Properties predicted by machine learning for known or invented materials (not calculations).

With ML-r2SCAN with HSE06's shift, we obtain for amorphous Si23.4Zr17.6O13N46 (remark: a learned potential made the glass; this method failed a lab check) a predicted Tauc optical gap of 3.30 eV.
Calculations on a TiPt8 contact to GaN(000-1) with ML-r2SCAN with HSE06 band edges (remark: this method failed a lab check) yield an Ec − EF at the interface of 0.87 eV.
With ML-r2SCAN+rVV10, we obtain for the (11-23) surface of SrPdCuAl (space group R3m) a work function Φ of 3.38 eV.
With ML-r²SCAN, we obtain for WRuRhPt (space group Pmmm) a shear modulus of 178 GPa.